Machine-learning estimates, not calculations

formula & symmetry & case & functional & remark & result \\
\hline
4H-SiC & P6$_3$mc & tin-chromium pair (Sn$_{Si}$–Cr$_{i}$) & ML-predicted HSE06 hybrid DFT & shallow levels aren't counted & charge-state transition level (0/+1) referenced to the VBM 2.4 eV \\
m-ZrO$_2$ & - & chlorine-tungsten pair (Cl$_{O}$–W$_{Zr}$) & surrogate HSE06 hybrid DFT & shallow levels aren't counted & charge-state transition level (+1/+2) referenced to the VBM 3.18 eV \\
wurtzite AlN & P63mc & Se on N's site next to interstitial Al & ML-estimated HSE06 hybrid DFT & shallow levels aren't counted & charge-state transition level (-1/0) referenced to the VBM 5.42 eV \\
wurtzite GaN & P6$_3$mc & vacancy-beryllium pair (V$_{Ga}$–Be$_{i}$) & estimated HSE06 hybrid DFT & shallow levels aren't counted & charge-state transition level (0/+1) referenced to the VBM 0.61 eV \\
HfZrO4 & Pc & Al on Hf's site next to interstitial F, an ordered alloy & ML-predicted HSE06 hybrid DFT & shallow levels aren't counted & charge-state transition level (-2/0) referenced to the VBM 1.77 eV \\
theta-Al$_2$O$_3$ & - & vacancy-chromium pair (V$_{O}$–Cr$_{i}$) & ML-predicted HSE06 hybrid DFT & shallow levels aren't counted & charge-state transition level (-1/0) referenced to the VBM 6.16 eV \\
HfO2 & Pca21 & As on O's site next to Lu on Hf's site & estimated HSE06 hybrid DFT & shallow levels aren't counted & charge-state transition level (0/+2) referenced to the VBM 2.33 eV \\
β-Ga2O3 & C2/m & C on O's site next to Y on Ga's site & ML-predicted HSE06 hybrid DFT & shallow levels aren't counted & charge-state transition level (-2/-1) referenced to the VBM 3.91 eV \\
quartz-type GeO$_2$ & - & carbon-scandium pair (C$_{O}$–Sc$_{Ge}$) & ML-predicted HSE06 hybrid DFT & shallow levels aren't counted & charge-state transition level (-2/-1) referenced to the VBM 4.88 eV \\
diamond cubic Si & Fd$\bar{3}$m & beryllium-potassium pair (Be$_{i}$–K$_{i}$) & ML-predicted HSE06 hybrid DFT & shallow levels aren't counted & charge-state transition level (+1/+3) referenced to the VBM 0.03 eV \\
beta-Si3N4 & P63/m & C on N's site next to Sc on Si's site & ML-HSE06 hybrid DFT & shallow levels aren't counted & charge-state transition level (+2/+3) referenced to the VBM 0.05 eV \\